The following values are all machine-learning estimates of the named functional's results, rather than calculations or measurements. Some random noise has been added.

The predicted work of separation for the Cr(110)/rock salt-type ZrN(110) stack with B at a coverage of 0.44 ML between the layers (remark: this method has passed no lab check, and failed one on pairs that react), using estimated r2SCAN+rVV10, is 4.2 J/m2.
Note on the Bi(0001)-on-calcium hexaboride-type YB6(111) interface carrying a sheet density of 8.7e14 N atoms per cm² (remark: not checked against measurements): work of separation with estimated r2SCAN is 0.15 J/m².
The relaxed interfacial work of separation obtained with estimated r2SCAN+rVV10 for the Pt(001)/monoclinic tungsten trioxide-type WO3(010) interface with 9.0 F atoms per square nanometre (remark: this method failed a lab check: a work of adhesion's change between two substrates) is about 0.90 J/m2.
We report the estimated r2SCAN+rVV10 interfacial work of separation for the Ca(111)-on-N-ended Ta2N(11-21) (ε-Fe2N structure) interface carrying C at an areal density of 2.0 nm^-2 (remark: this method has passed no lab check, and failed one on pairs that react) as about 1.6 J/m2.
This section concerns the Nb(110)/matlockite-type LaOCl(001) junction incorporating Cr at a dose of 1.2e15 cm^-2 (remark: not checked against measurements), whose work of separation after relaxation in estimated r2SCAN is 0.7 J/m2.
What does estimated r2SCAN give for the relaxed adhesion energy (work per area to split the interface, minimized over which surface keeps the impurity) of the Cd(0001)/B-ended CuAl2-type Mo2B(001) junction incorporating 1.1e15 S atoms per square centimetre (remark: not checked against measurements)? 0.5 J/m2.
Density functional theory with estimated r2SCAN+rVV10 puts the relaxed film-substrate work of separation for Bi(0001) bonded to ZrO2(001) (baddeleyite structure) with Cl at an areal density of 11.2 nm^-2 in between (remark: this method failed a lab check: a work of adhesion's change between two substrates) at about 0.38 J/m2.
According to estimated r2SCAN, the work of separation for Au(001) on IrSi(011) (MnP structure) with 1 ML of O between them (remark: not checked against measurements) equals 0.7 J/m2.
The estimated r2SCAN prediction for the relaxed work of separation of the Ir(111)/Sr-ended SrHfO3(010) (orthorhombic perovskite structure) interface after the addition of 1.1e15 Ti atoms per square centimetre (remark: not checked against measurements) is 1.4 J/m².
The relaxed separation work obtained with estimated r2SCAN for Sb(0001) bonded to C54-type TiSi2(111) with 8.0e14 atoms/cm² of F in between (remark: not checked against measurements) is about 0.3 J/m2.
